| compound | symmetry | system | functional | remark | E_vac − E_VBM [eV] |
|---|---|---|---|---|---|
| Na1 S1 Sb1 Se1 | Cc | (31-1) slab | ML-r2SCAN+rVV10 | - | 5.00 |
| Al4 O9 W2 | P-3c1 | (01-12) slab | ML-r2SCAN meta-GGA | - | 4.30 |
| Hf8O15 | P1 | (112) surface | ML-r2SCAN meta-GGA | - | 3.93 |
| Be3Tl16PbSe3S9 | P-3 | (11-20) surface | ML-r2SCAN+rVV10 | - | 4.48 |
| AgBiS2 | R-3 | (11-20) surface | ML-r2SCAN meta-GGA | - | 5.06 |
| SrZnI4 | I41/a | (103) surface | ML-r2SCAN meta-GGA | - | 6.48 |
| La3 Pu1 Rb3 S8 | R-3m | (10-14) slab | ML-r2SCAN meta-GGA | - | 4.60 |
| dicalcium ruthenate | P4122 | (110) slab | ML-r2SCAN meta-GGA | - | 3.35 |
| Co1 Mn1 O6 V1 | Fd-3m | (110) slab | ML-r2SCAN+U | - | 7.23 |
| olivine-type NaLuSiO4 | - | (101) slab | ML-r2SCAN meta-GGA | - | 4.90 |
| Be1 K2 Te2 | Ibam | (011) slab | ML-r2SCAN+rVV10 | - | 4.01 |
| MgBe5Pd2Te8 | P-4m2 | (001) surface | ML-r2SCAN meta-GGA | - | 4.67 |
| Br2 O2 Tb1 Y1 | P4/nmm | (001) slab | ML-r2SCAN+rVV10 | 4f levels left out | 7.51 |
| In2Si2O7 | P43212 | (001) surface | ML-r2SCAN+rVV10 | - | 7.18 |
| Cu9 Na9 O16 Ti3 | R3 | (10-11) slab | ML-r2SCAN+U | - | 3.84 |
| Br6 Pb1 Si1 | P-1 | (10-2) slab | ML-r2SCAN+rVV10 | - | 7.26 |
| Cd2 Hg1 S3 | Cc | (010) slab | ML-r2SCAN meta-GGA | - | 6.15 |
| Ag1 Cr1 O7 P2 | P21/c | (10-1) slab | ML-r2SCAN+U | - | 6.57 |
| Sr3Al2Ti3O12 | Ia-3d | (110) surface | ML-r2SCAN meta-GGA | - | 5.70 |
| NiSbAsO4 | Pbam | (221) surface | ML-r2SCAN meta-GGA | - | 5.63 |
| Si31 Ta1 | Cm | (100) slab | ML-r2SCAN meta-GGA | - | 4.83 |
| As4 Ca3 | Fdd2 | (100) slab | ML-r2SCAN+rVV10 | - | 3.83 |
| Bi6 Br2 Cl1 O12 Sm3 | P-1 | (001) slab | ML-r2SCAN meta-GGA | 4f levels left out | 6.84 |
| Na1 O18 Sn5 Sr3 Y3 | P21/m | (10-1) slab | ML-r2SCAN meta-GGA | - | 5.41 |
| potassium thioarsenate | Pnma | (010) slab | ML-r2SCAN meta-GGA | - | 4.33 |
| Ca3 O4 Zn1 | Cmmm | (010) slab | ML-r2SCAN meta-GGA | - | 4.37 |
| Ca1 Cl1 Cu1 O3 Sm1 | P4/nmm | (112) slab | ML-r2SCAN meta-GGA | 4f levels left out | 5.10 |
| Be1 Mg3 Te4 | Pmn21 | (010) slab | ML-r2SCAN+rVV10 | - | 5.96 |
| Cs7VO6 | P42/nnm | (110) surface | ML-r2SCAN meta-GGA | - | 1.87 |
| H8 Mg3 Rb2 | R-3m | (01-12) slab | ML-r2SCAN meta-GGA | - | 4.50 |
| Al1 Bi1 S4 Sr1 | P21/m | (11-2) slab | ML-r2SCAN+rVV10 | - | 5.74 |
| Ag1 Ga1 H4 | P42/n | (110) slab | ML-r2SCAN meta-GGA | - | 6.38 |